ML-r²SCAN+rVV10 gives Tl3OsI2Br6 in P42/mcm an atomization energy per atom of 2.83 eV per atom.
ML-r2SCAN predicts that B2Ni9Te in P4/mmm, #123 has an atomization energy per atom of 4.79 eV per atom.
ML-r2SCAN gives MoO6SmSr2 in Fm-3m, #225 an atomization energy per atom of 6.01 eV per atom.
ML-r2SCAN gives Au3Mn in I4/mmm, #139 an atomization energy per atom of 3.55 eV per atom.
ML-r²SCAN+rVV10 gives C14H24Cl12MgN8Nb6 in Fm-3m, #225 an atomization energy per atom of 4.59 eV per atom.
ML-r²SCAN+rVV10 gives RbAl3Te5 in C2/c an atomization energy per atom of 3.45 eV per atom.
ML-r²SCAN+rVV10 gives AuCs3Sn4 in Pmmn, #59 an atomization energy per atom of 2.88 eV per atom.
ML-r2SCAN gives LiCuP in P4/nmm an atomization energy per atom of 3.37 eV per atom.
ML-r2SCAN predicts that La3Sr9W16Zn16 in I222, #23 has an atomization energy per atom of 4.12 eV per atom.
ML-r2SCAN gives ZrPtSn in Pnma an atomization energy per atom of 5.74 eV per atom.
ML-r2SCAN gives AuInLa4 in P2_1/m, #11 an atomization energy per atom of 4.13 eV per atom.
ML-r2SCAN predicts that B3La3P in C2/m, #12 has an atomization energy per atom of 5.56 eV per atom.
ML-r2SCAN predicts that Ba2LaGa2Si2 in Immm has an atomization energy per atom of 3.91 eV per atom.
ML-r²SCAN+rVV10 gives C10F8Ge2S in P-1, #2 an atomization energy per atom of 5.38 eV per atom.
ML-r2SCAN predicts that PbAl2O4 in Pna21 has an atomization energy per atom of 5.76 eV per atom.
ML-r²SCAN+rVV10 predicts that Ca16Sn7RhSe32 in P1 has an atomization energy per atom of 4.13 eV per atom.
ML-r²SCAN+rVV10 gives CdCl2·H2O in C2/m, #12 an atomization energy per atom of 3.14 eV per atom.
ML-r2SCAN gives S9Sc6Yb2 in P-42m, #111 an atomization energy per atom of 5.47 eV per atom.
ML-r²SCAN+rVV10 predicts that Ba3Zn2Bi2Si2 in C2/m has an atomization energy per atom of 3.34 eV per atom.
ML-r²SCAN+rVV10 gives Ag3AsF8 in C222 an atomization energy per atom of 3.28 eV per atom.
ML-r2SCAN gives CuLaPdZn in R3m, #160 an atomization energy per atom of 3.84 eV per atom.
ML-r2SCAN predicts that Ba3CaMg2O6 in P-3m1, #164 has an atomization energy per atom of 5.15 eV per atom.
ML-r2SCAN gives BBaS4Y in P2_1/m, #11 an atomization energy per atom of 5.23 eV per atom.
ML-r2SCAN predicts that Ir5GePt4 in P4mm has an atomization energy per atom of 6.28 eV per atom.